Machine-learning estimates, not calculations

According to estimated HSE06, Li on Ga's site next to W on Ga's site in zinc-blende GaP [F-43m] (remark: shallow levels aren't counted) has a (+/0) defect level below the bottom of the conduction band of 2.19 eV.

At the surrogate HSE06 level, Ca on In's site next to Ga on In's site in bixbyite In2O3 [Ia-3] (remark: shallow levels aren't counted) shows a (0/-) defect level below the bottom of the conduction band of 1.7 eV.

At the estimated HSE06 level, the O_Ga-Ni_i complex in β-gallium(III) oxide (remark: shallow levels aren't counted) shows a (-/2-) defect level below the bottom of the conduction band of 0.2 eV.

At the ML-estimated HSE06 level, In on Ti's site next to interstitial N in anatase TiO2 [I41/amd] (remark: shallow levels aren't counted) shows a (4+/+) defect level below the bottom of the conduction band of 1.98 eV.

At the surrogate HSE06 level, the Cu_Zn-Se_O complex in wurtzite zinc(II) oxide (remark: shallow levels aren't counted) shows a (2+/+) defect level below the bottom of the conduction band of 2.36 eV.

At the surrogate HSE06 level, the F_O-Li_i complex in quartz-type germania (remark: shallow levels aren't counted) shows a (2+/0) defect level below the bottom of the conduction band of 2.29 eV.

At the ML-estimated HSE06 level, the Ga_Al-Nb_Al complex in α-aluminum oxide [R-3c] (remark: shallow levels aren't counted) shows a (2+/+) defect level below the bottom of the conduction band of 4.37 eV.

At the ML-HSE06 level, the N_C-O_C complex in C (carbon) [Fd-3m] (remark: shallow levels aren't counted) shows a (+/0) defect level below the bottom of the conduction band of 3.09 eV.